crystal  method  remark  ΔV_T [V]
amorphous SiO2/HfO2 with an oxide layer of 50% Al and 50% Ti, at 3.6×10¹⁴ cations/cm²  ML-r2SCAN meta-GGA  a learned potential made the glass; this method failed a lab check; the HfO2 is largely crystalline  0.081
amorphous SiO2/HfO2 with an oxide layer of 75% Ce and 25% Sn  ML-r2SCAN meta-GGA  a learned potential made the glass; this method failed a lab check; the HfO2 is largely crystalline  -0.416
amorphous SiO2/HfO2 stack with an oxide layer whose cations are 75% radium and 25% scandium  ML-r2SCAN meta-GGA  a learned potential made the glass; this method failed a lab check; the HfO2 is largely crystalline  -0.915
amorphous SiO2/HfO2 stack with an oxide layer whose cations are 50% scandium and 50% tellurium  ML-r2SCAN meta-GGA  a learned potential made the glass; this method failed a lab check; the HfO2 is largely crystalline  -0.478
amorphous SiO2/HfO2 with an oxide layer of 75% Y and 25% Ra  ML-r2SCAN meta-GGA  a learned potential made the glass; this method failed a lab check; the HfO2 is largely crystalline  -0.636
amorphous SiO2/HfO2 stack with an oxide layer whose cations are 50% vanadium and 50% tungsten  ML-r2SCAN meta-GGA  a learned potential made the glass; this method failed a lab check; the HfO2 is largely crystalline  -0.216
amorphous SiO2/HfO2 stack with an oxide layer whose cations are 75% tungsten and 25% thorium  ML-r2SCAN meta-GGA  a learned potential made the glass; this method failed a lab check; the HfO2 is largely crystalline  -0.235
amorphous SiO2/HfO2 stack with an oxide layer whose cations are 75% molybdenum and 25% polonium  ML-r2SCAN meta-GGA  a learned potential made the glass; this method failed a lab check; the HfO2 is largely crystalline  -0.629